Within ML-r2SCAN+rVV10, Na3PaGe2Te6 (C2/m) is found to have an energy separation to the next conduction band of 0.0 eV.
GeMoSe₅ (Pc, #7) was studied in ML-r2SCAN+rVV10, where its energy separation to the next conduction band equals 0.1 eV.
Within ML-r2SCAN+rVV10, Ca₆Zr₆Br₆O₁₇ (P2/c, #13) is found to have an energy separation to the next conduction band of 0.1 eV.
Within ML-r2SCAN+rVV10, NbS₂Br₂ (C2/m, #12) is found to have an energy separation to the next conduction band of 0.5 eV.
Ra₂Pa₂O₇ (Imma, #74) was studied in ML-r2SCAN, where its energy separation to the next conduction band equals 0.1 eV.
Within ML-r2SCAN+rVV10, C₁₀H₁₃NOSe (P-1, #2) is found to have an energy separation to the next conduction band of 0.1 eV.
Within ML-r2SCAN+rVV10, IBr₃ (Cmc2₁, #36) is found to have an energy separation to the next conduction band of 0.0 eV.
Within ML-r2SCAN+rVV10, Ra₂Sr₂AsS₂Cl (I4/mmm, #139) is found to have an energy separation to the next conduction band of 0.1 eV.
Within ML-r2SCAN, Sr6Sb2O11 (P1) is found to have an energy separation to the next conduction band of 1.0 eV.
Ba4Ge9Pb3Se18 (I4cm) was studied in ML-r2SCAN+rVV10, where its energy separation to the next conduction band equals 0.0 eV.
LiTlHPO₃ (C2, #5) was studied in ML-r2SCAN+rVV10, where its energy separation to the next conduction band equals 0.4 eV.
Within ML-r2SCAN+rVV10, AgLiTeCl₆ (P312, #149) is found to have an energy separation to the next conduction band of 0.3 eV.
RbLi2ScCl6 (R-3) was studied in ML-r2SCAN+rVV10, where its energy separation to the next conduction band equals 0.0 eV.
C6H5IN2O (P-1) was studied in ML-r2SCAN+rVV10, where its energy separation to the next conduction band equals 0.1 eV.
Within ML-r2SCAN+rVV10, KPbAsS₄ (Pnma, #62) is found to have an energy separation to the next conduction band of 0.0 eV.
Within ML-r2SCAN, Sr₃CaRhO₆ (R-3c, #167) is found to have an energy separation to the next conduction band of 0.0 eV.
Ti₃Bi₂(PO₄)₆ (P-3, #147) was studied in ML-r2SCAN, where its energy separation to the next conduction band equals 0.0 eV.
CsInPH (P3m1, #156) was studied in ML-r2SCAN, where its energy separation to the next conduction band equals 1.4 eV.
B3H5CdCl3Si2 (C2/c) was studied in ML-r2SCAN+rVV10, where its energy separation to the next conduction band equals 0.1 eV.
Rb₂LiAl₃H₁₂ (R-3m, #166) was studied in ML-r2SCAN, where its energy separation to the next conduction band equals 1.2 eV.
ordered AlSb₀.₅P₀.₅ (Cm, #8) was studied in ML-r2SCAN+rVV10, where its energy separation to the next conduction band equals 0.4 eV.
CsV₂O₄(IO₃)₃ (Ima2, #46) was studied in ML-r2SCAN, where its energy separation to the next conduction band equals 0.0 eV.
Within ML-r2SCAN, Ac₂ZrP₂N₆ (R-3m, #166) is found to have an energy separation to the next conduction band of 0.5 eV.
Al(HSiO₂)₃ (R-3c, #167) was studied in ML-r2SCAN+rVV10, where its energy separation to the next conduction band equals 0.2 eV.
NaGaInF₃ (P2₁/m, #11) was studied in ML-r2SCAN+rVV10, where its energy separation to the next conduction band equals 0.4 eV.
Sr₂Al₂S₅ (C2/c, #15) was studied in ML-r2SCAN+rVV10, where its energy separation to the next conduction band equals 0.1 eV.
Am₂SiO₄Se (Pbcm, #57) was studied in ML-r2SCAN, where its energy separation to the next conduction band equals 0.0 eV.
La₂GeO₄Se (Pbcm, #57) was studied in ML-r2SCAN, where its energy separation to the next conduction band equals 0.0 eV.
Within ML-r2SCAN, Ba₄Y₃F₁₇ (P1, #1) is found to have an energy separation to the next conduction band of 0.3 eV.
Within ML-r2SCAN+rVV10, NaCa₂Br₅ (Cmcm, #63) is found to have an energy separation to the next conduction band of 0.3 eV.
Within ML-r2SCAN+rVV10, As₄S₆ (P2₁/m, #11) is found to have an energy separation to the next conduction band of 0.1 eV.
Eu(SH)Br (P6₃mc, #186) was studied in ML-r2SCAN+rVV10, where its energy separation to the next conduction band equals 0.3 eV.